Machine-learning estimates, not calculations

crystal; functional; remark; result
interface between TiAl (101) and TiSi2 (010) (C54 type); estimated r2SCAN+rVV10; this method has passed no lab check, and failed one on pairs that react; interfacial cleavage energy 3.3 J/m²
orthorhombic YSi (010) deposited on trigonal NiTe2 (0001); estimated r2SCAN+rVV10; -; work of separation (WoS) 1.6 J/m²
bcc Ta (110) deposited on orthorhombic InVO4 (011); estimated r2SCAN+rVV10; this method failed a lab check: work of separation; work of separation (WoS) 2.9 J/m²
tetragonal SrMoO4 (001) deposited on tetragonal AgLaOS (001); estimated r2SCAN+rVV10; -; work of separation (WoS) 0.6 J/m²
hexagonal Pd2Si (10-10) deposited on cubic TmAu (110); estimated r2SCAN+rVV10; -; work of separation (WoS) 2.9 J/m²
Fd-3m MgCu2(111) on P-6m2 WC(11-20); estimated r2SCAN+rVV10; -; work of separation (WoS) 3.4 J/m²
interface between Pb (111) and BaO-ended cubic perovskite-structured BaZrO3 (001); estimated r2SCAN+rVV10; this method failed a lab check: a work of adhesion's change between two substrates; interfacial cleavage energy 0.6 J/m²
cubic K2Pt (110) deposited on monoclinic LaTaO4 (100); estimated r2SCAN+rVV10; -; work of separation (WoS) 1.1 J/m²
interface between Re (0001) and V-ended cubic perovskite-structured SrVO3 (001); estimated r2SCAN+rVV10; this method has passed no lab check, and failed one on pairs that react; interfacial cleavage energy 2 J/m²
interface between Ce (111) and calcite-structured MgCO3 (10−14); estimated r2SCAN+rVV10; this method failed a lab check: a work of adhesion's change between two substrates; interfacial cleavage energy 0.8 J/m²
Fm-3m NaCl(110) on Fm-3m BaF2(111); estimated r2SCAN+rVV10; -; work of separation (WoS) 0.4 J/m²
NiAs-type RhTe (10-10) deposited on rutile IrO2 (100); estimated r2SCAN+rVV10; -; work of separation (WoS) 1 J/m²
interface between Ir (001) and rutile-structured RuO2 (101); estimated r2SCAN+rVV10; this method has passed no lab check, and failed one on pairs that react; interfacial cleavage energy 3.1 J/m²
Cmcm ZrSi2(010) on Pm-3m TiRu(111); estimated r2SCAN+rVV10; -; work of separation (WoS) 5.1 J/m²
hexagonal LaCu2 (10-11) deposited on mullite-type Bi2Al4O9 (010); estimated r2SCAN+rVV10; this method failed a lab check: work of separation; work of separation (WoS) 1.6 J/m²
tetragonal InGaP2 (100) [zincblende (110)] deposited on rhombohedral AlF3 (11-20); estimated r2SCAN+rVV10; -; work of separation (WoS) 0.4 J/m²
L10 NbIr (100) deposited on perovskite Ti3AlC (100); estimated r2SCAN+rVV10; -; work of separation (WoS) 5.2 J/m²
interface between NiAl (110) and anti-CdI2-structured Nb2C (01−11); estimated r2SCAN+rVV10; this method has passed no lab check, and failed one on pairs that react; interfacial cleavage energy 3.2 J/m²
orthorhombic LaAsTe (001) deposited on hexagonal Si3N4 (10-10); estimated r2SCAN+rVV10; -; work of separation (WoS) 2.1 J/m²
interface between Pd (111) and C49-structured HfSi2 (111); estimated r2SCAN+rVV10; this method has passed no lab check, and failed one on pairs that react; interfacial cleavage energy 4.3 J/m²
P-3m1 Ag2F(01-11) on I41md NbP(103); estimated r2SCAN+rVV10; -; work of separation (WoS) 1.5 J/m²
orthorhombic ZrPtGe (001) deposited on orthorhombic SnS (100); estimated r2SCAN+rVV10; this method failed a lab check: work of separation; work of separation (WoS) 1.2 J/m²
D03 Fe3Al (111) deposited on scheelite CaWO4 (112); estimated r2SCAN+rVV10; this method failed a lab check: work of separation; work of separation (WoS) 1.1 J/m²
L21 Co2FeAl (100) deposited on monoclinic Sb2AsS2 (20-1); estimated r2SCAN+rVV10; this method failed a lab check: work of separation; work of separation (WoS) 2.3 J/m²